Learned estimates of DFT results (not simulated directly)

compound, symmetry, case, functional, remark, result
MnB2, Pnma, at 300 K, ML-DFT-r2SCAN, -, lattice thermal conductivity κ_pure of isotopically pure material 64 W/m·K
CdSb2N2H10Cl4, P21/c, -, ML-DFT-HSE06, -, predicted band gap E_g 3.30 eV
Mg6GeTe8, F-43m, (110) surface, ML-r2SCAN+rVV10, -, ionization potential (IP) 5.44 eV
Li2AuBi, F-43m, -, ML-DFT-r2SCAN, -, predicted band gap E_g 0.00 eV
melt-quenched amorphous 60.2TiO2·32.3SiO2·7.5Nb2O5, -, -, ML-r2SCAN+rVV10, a learned potential made the glass, ΔE_form -3.11 eV atom⁻¹
Sn2Ge3Te5, P21, -, ML-DFT-HSE06, -, predicted band gap E_g 0.61 eV
Co4O7 (112), P-1, -, ML-DFT-r2SCAN, -, ionization potential (IP) 6.38 eV
Bi2OSe2, P4/nmm, "O and Se on each other's sites, charge: 0", ML-r2SCAN+rVV10, -, defect formation energy E_form of a closely spaced antisite pair 2.26 eV
amorphous B31Si30Al28Ba11 oxide, -, -, ML-r2SCAN with HSE06's shift, a learned potential made the glass; this method failed a lab check, predicted Tauc-plot optical bandgap 6.77 eV
Y3Cu3Sb4, I-43d, "Ti_Cu center, optimal growth conditions for forming the defect", ML-r2SCAN with HSE06 band edges, further charges may be stable, ΔH_f (E_F = E_VBM + E_g/2) 2.83 eV
TiGeO4, P21/c, S_O center, ML-r2SCAN with HSE06 band edges, further charges may be stable, charge-state transition level (+/0) referenced to the VBM 1.46 eV
InAsP (P content 43.75%)–AlAsP (P content 93.75%) heterointerface on Al0.6875Ga0.3125As(001), -, -, ML-HSE06 with spin–orbit coupling, this method failed a lab check, CBO (AlAs0.0625P0.9375 relative to InAs0.5625P0.4375) 0.16 eV
Cd4Nb2O9, C2/m, -, ML-DFT-r2SCAN, without LO-TO splitting, highest Γ-point phonon frequency 803 cm-1
melt-quenched amorphous Fe12Si81H7 (2.235 g/cm3), -, -, ML-r2SCAN+rVV10, a learned potential made the glass, ΔE_form 0.17 eV atom⁻¹
Cu2GaAlSe4, I-42m, As on Se's site, ML-r2SCAN with HSE06 band edges, further charges may be stable, acceptor ionization energy (0/-) 0.64 eV
LiBa4SbTe3, P3m1, -, ML-B3LYP, -, low-frequency dielectric constant 12.7